Surrogate-model predictions

cubic MgPd(111) on top of rhombohedral MgAl$_2$Se$_4$(0001) | ML-r2SCAN+rVV10 (remark: this method failed a lab check: work of separation) | work of separation 0.7 J/m²
SiO$_2$(100) [P4$_1$2$_1$2] on top of rhombohedral SrZrN$_2$(10$\bar{1}$4) | ML-r2SCAN+rVV10 | work of separation 2.7 J/m²
Fm-3m Co(111) on I4/mmm Ba2ZnN2(001) | ML-r2SCAN+rVV10 (remark: this method failed a lab check: work of separation) | work of separation 1 J/m²
P63/mcm Y5Si3(10-10) on P-3m1 Ti2O(0001) | ML-r2SCAN+rVV10 | work of separation 3.3 J/m²
Pm-3m YbHg(111) on R-3m As(0001) | ML-r2SCAN+rVV10 | work of separation 1.2 J/m²
Pt$_3$Sn(111) on top of Li$_2$O(110) | ML-r2SCAN+rVV10 (remark: this method failed a lab check: a work of adhesion's change between two substrates) | work of separation 1.2 J/m²
I4/mmm TiAl3(001) on Fm-3m CaO(100) | ML-r2SCAN+rVV10 (remark: this method failed a lab check: work of separation) | work of separation 0.8 J/m²
orthorhombic HfGe$_2$(001) on top of cubic PrMg(110) | ML-r2SCAN+rVV10 | work of separation 2.2 J/m²
Pb(111) on top of MoO$_2$(100) | ML-r2SCAN+rVV10 (remark: this method has passed no lab check, and failed one on pairs that react) | work of separation 0.6 J/m²
orthorhombic BeAl$_2$O$_4$(010) on top of tetragonal TeO$_2$(101) | ML-r2SCAN+rVV10 | work of separation 1.1 J/m²
P63/mmc Zn(10-10) on P-31m PbSb2O6(11-20) | ML-r2SCAN+rVV10 (remark: this method failed a lab check: work of separation) | work of separation 1.4 J/m²
Pmn21 Te2SO7(010) on F-43m GaN(100) | ML-r2SCAN+rVV10 | work of separation 0.7 J/m²
Fm-3m Li2O(111) on P21/c SrBiO3(011) | ML-r2SCAN+rVV10 | work of separation 0.7 J/m²
P-3m1 Nd2O2Se(0001) on C2/c LaNbO4(110) | ML-r2SCAN+rVV10 | work of separation 1.1 J/m²
monoclinic MoTe$_2$(001) on top of cubic YNi$_2$(100) | ML-r2SCAN+rVV10 | work of separation 1.5 J/m²
cubic Yb(100) on top of monoclinic ZrS$_3$(001) | ML-r2SCAN+rVV10 (remark: this method failed a lab check: work of separation) | work of separation 1.9 J/m²
tetragonal TiAl(001) on top of orthorhombic TiB(001) | ML-r2SCAN+rVV10 | work of separation 4.7 J/m²
Pm-3m Ni3Si(100) on Fm-3m Al(111) | ML-r2SCAN+rVV10 | work of separation 5 J/m²
cubic YIr$_2$(100) on top of hexagonal Nb$_4$AlC$_3$(0001) | ML-r2SCAN+rVV10 | work of separation 4.5 J/m²
cubic PtAl(111) on top of cubic Cu(100) | ML-r2SCAN+rVV10 | work of separation 3.2 J/m²
tetragonal Fe$_2$B(101) on top of hexagonal TiB$_2$(10$\bar{1}$1) | ML-r2SCAN+rVV10 | work of separation 4.2 J/m²
hexagonal NiSb(10$\bar{1}$0) on top of tetragonal Ta$_2$Ni(211) | ML-r2SCAN+rVV10 | work of separation 3 J/m²
Pnnm CuSe2(101) on Fm-3m Al(100) | ML-r2SCAN+rVV10 | work of separation 2 J/m²
tetragonal Hf$_3$Si$_2$(110) on top of orthorhombic SrV$_2$O$_6$(001) | ML-r2SCAN+rVV10 (remark: this method failed a lab check: work of separation) | work of separation 3.3 J/m²
monoclinic Ta$_2$Se$_3$(10$\bar{1}$) on top of rhombohedral NaYS$_2$(0001) | ML-r2SCAN+rVV10 (remark: this method failed a lab check: work of separation) | work of separation 0.3 J/m²
Ag(111) on LiF(001) (rock salt structure) | ML-r2SCAN+rVV10 (remark: this method failed a lab check: a work of adhesion's change between two substrates) | work of separation 0.4 J/m²
tetragonal Nb$_5$Se$_4$(100) on top of orthorhombic Nb$_2$B$_3$(010) | ML-r2SCAN+rVV10 | work of separation 1.9 J/m²
monoclinic V$_2$O$_5$(001) on top of rhombohedral MoS$_2$(0001) | ML-r2SCAN+rVV10 | work of separation 0.2 J/m²
Fd-3m LuRh2(100) on P63mc AlN(11-20) | ML-r2SCAN+rVV10 (remark: this method failed a lab check: work of separation) | work of separation 2.8 J/m²
Zr(0001) on top of Bi$_2$O$_3$($\bar{1}$01) | ML-r2SCAN+rVV10 (remark: this method failed a lab check: a work of adhesion's change between two substrates) | work of separation 4.1 J/m²
trigonal TiSe$_2$(0001) on top of cubic Al(111) | ML-r2SCAN+rVV10 | work of separation 0.8 J/m²
cubic BaF$_2$(110) on top of tetragonal BaO$_2$(001) | ML-r2SCAN+rVV10 | work of separation 0.4 J/m²